These calculated values have been blurred a little, so none is exact.

Approximate HSE06 hybrid DFT puts the complex binding energy for neutral defects (energy released on pairing) for the (N_Si–N_i) defect complex in silicon (Si) at about 2.4 eV.
The Schottky barrier height for electrons for a film of Pt(001) on rutile-structured SiO2(100), according to approximate r²SCAN+rVV10 with HSE06 band edges, is 3.37 eV.
In the case of Al on Ge's site next to Sb on Ge's site in diamond-cubic Ge (Fd-3m), the E_rel (lowest found at r = 4.01 Å, q = 0, zero at the nearest pair) from approximate r2SCAN meta-GGA is 0.2 eV.
Our approximate r²SCAN (VASP, on a learned potential's structure, coarse mesh) estimate of the grain boundary segregation energy per defect for a 2-fold supercell of the (10-11) ruthenium grain boundary with carbon occupying interstice 3 is about -0.05 eV.
When the single-layer GaSe/graphite interface is treated with approximate r²SCAN+rVV10, the work of adhesion W_adh for rigid separation is 0.2 J/m2.
For reference, the approximate r2SCAN meta-GGA upper-bound estimate of the three-dimensional migration energy barrier for S migration by the vacancy mechanism in HfO2 (Pca21, polar orthorhombic, on O's site, paired with a vacancy of O, charge +2) is 1.73 eV.
Approximate r2SCAN meta-GGA puts the Gibbs free energy of grain boundary segregation for the Rh host with Sn solute at T = 400 K at about -0.3 eV.
The energy of segregation to the interface from within GaN obtained with approximate r2SCAN meta-GGA for B in place of Ga or In at the interface of In0.25Ga0.75N on GaN(0001) (2.85×10¹⁴ per cm²) is about -0.7 eV.
Using approximate HSE06 hybrid DFT, we find that the migration barrier in the (0 0 1) plane for In migration by the vacancy mechanism in La2O3 (P-3m1, hexagonal, on La's site, paired with a vacancy of La, charge -3) is 1.25 eV.
Property: (2-/4-) thermodynamic transition level above the valence band edge; system: interstitial N next to interstitial N in monoclinic HfO2 (P21/c) (remark: the host may rearrange around N_i–N_i(-4); N_i–N_i(-4) may not be converged); approximate r2SCAN meta-GGA value: about 2.98 eV.
Note that the approximate r²SCAN+rVV10 work of adhesion W_adh for rigid separation for the single-layer SnSe2/ZrC(100) interface is 0.74 J/m2.
The entry for the (Mg_In–Zn_In) defect complex in bixbyite indium oxide (Ia-3) records the approximate HSE06 hybrid DFT complex binding energy for neutral defects (energy released on pairing) as about 1.33 eV.
For the complex binding energy for N_B^{×} + H_i^{•} → (N_B-H_i)^{•} (energy released on pairing) for the (N_B–H_i) defect complex in h-boron nitride, the approximate HSE06 hybrid DFT value is 1.25 eV.
